Rough figures, taken from calculations and perturbed at random

## ferroelectric orthorhombic HfO2, yttrium replacing a hafnium atom next to the oxygen vacancy
approximate HSE06 results
ε(-1/-3) − E_V: 5.48 eV